Machine-learning estimates, not calculations

| compound | theory | remark | result |
|---|---|---|---|
| tantalum digermanide (0001)/palladium diarsenide (111) interface | estimated r²SCAN+rVV10 | - | ideal work of separation (W_sep) 2.53 J/m2 |
| TaN-terminated ditantalum nitride (101̄1)/platinum(001) interface | estimated r²SCAN+rVV10 | this method has passed no lab check, and failed one on pairs that react | separation work 4.24 J/m2 |
| titanium nitride (100)/strontium cyanamide (011̄2) interface | estimated r²SCAN+rVV10 | this method failed a lab check: work of separation | ideal work of separation (W_sep) 0.73 J/m2 |
| arsenic telluride (100)/gadolinium orthogallate (100) interface | estimated r²SCAN+rVV10 | - | ideal work of separation (W_sep) 0.27 J/m2 |
| zirconium monosilicide (111)/iridium(111) interface | estimated r²SCAN+rVV10 | this method has passed no lab check, and failed one on pairs that react | separation work 4.26 J/m2 |
| molybdenum monocarbide (101̄1)/hafnium(0001) interface | estimated r²SCAN+rVV10 | this method has passed no lab check, and failed one on pairs that react | separation work 4.57 J/m2 |
| platinum manganese (110)/Pt₃Ge₂(001) interface | estimated r²SCAN+rVV10 | - | ideal work of separation (W_sep) 2.77 J/m2 |
| iridium oxide (110)/nickel monoaluminide (110) interface | estimated r²SCAN+rVV10 | this method has passed no lab check, and failed one on pairs that react | separation work 3.09 J/m2 |
| P4/mbm Hf3Ge2(110) on Pm-3m ScPd3(100) | estimated r²SCAN+rVV10 | - | ideal work of separation (W_sep) 3.95 J/m2 |
| P-3m1 Ag2F(01-11) on Cmcm ZrSi(001) | estimated r²SCAN+rVV10 | - | ideal work of separation (W_sep) 2.27 J/m2 |
| MnIr(101)/TaIr₃(100) interface | estimated r²SCAN+rVV10 | - | ideal work of separation (W_sep) 5.27 J/m2 |
| Ta-terminated tungsten carbide-structured tantalum nitride (0001)/strontium(111) interface | estimated r²SCAN+rVV10 | this method has passed no lab check, and failed one on pairs that react | separation work 2.3 J/m2 |
| nickel monoaluminide (110)/tungsten carbide (112̄0) interface | estimated r²SCAN+rVV10 | - | ideal work of separation (W_sep) 3.64 J/m2 |
| platinum diselenide (0001)/TaNi₂(110) interface | estimated r²SCAN+rVV10 | - | ideal work of separation (W_sep) 1.89 J/m2 |
| TaNi₃(001)/tin(100) interface | estimated r²SCAN+rVV10 | - | ideal work of separation (W_sep) 2.89 J/m2 |
| titanium diboride (101̄2)/YNiSb(110) interface | estimated r²SCAN+rVV10 | this method failed a lab check: work of separation | ideal work of separation (W_sep) 3.08 J/m2 |